# Output of a DFT surrogate for real and hypothetical materials

NaInPdO3 (C2/m), (201) slab, from the bulk band edges; ML-r2SCAN meta-GGA; ionization potential (IP) 4.5 eV
GaSnO(BO3) (Pnma), (100) slab, from the bulk band edges; ML-HSE06 hybrid DFT; ionization potential (IP) 6.1 eV
(I2)(AsF6) (C2/m), (20-3) slab, from the bulk band edges; ML-r²SCAN+rVV10; ionization potential (IP) 7.6 eV
GaSi3C3N (Cm), (001) slab, from the bulk band edges; ML-HSE06 hybrid DFT; ionization potential (IP) 5.8 eV
CaAl4O7 (C2/c), (11-2) surface, from the bulk band edges; ML-r2SCAN meta-GGA; ionization potential (IP) 7.3 eV
ordered InTe0.75S0.25 (P6_3mc), (11-26) slab, from the bulk band edges; ML-r2SCAN meta-GGA; ionization potential (IP) 4.9 eV
Zn2Cr3InSe4S4 (P-31m), (0001) slab, from the bulk band edges; ML-HSE06 hybrid DFT; ionization potential (IP) 6.1 eV
Cs2NaInSb2 (Ibam), (010) slab, from the bulk band edges; ML-r²SCAN+rVV10; ionization potential (IP) 2.1 eV